Estimates for ideal, clean interfaces

ZrB<sub>2</sub>(10-11) on a Zr<sub>5</sub>Te<sub>4</sub>(110) substrate
functional: ML-predicted r2SCAN+rVV10
work of separation: 1.61 J/m²

SmRh(110) on an AlPO<sub>4</sub>(10-10) substrate
functional: ML-predicted r2SCAN+rVV10
remark: this method failed a lab check: work of separation
work of separation: 1.71 J/m²

Cd(10-10) on a Nb<sub>3</sub>B<sub>2</sub>(100) substrate
functional: ML-predicted r2SCAN+rVV10
work of separation: 2.65 J/m²

Pb(001) on WC-ended W2C(110) (ζ-Fe2N structure)
functional: ML-predicted r2SCAN+rVV10
remark: this method has passed no lab check, and failed one on pairs that react
work of separation: 1.8 J/m²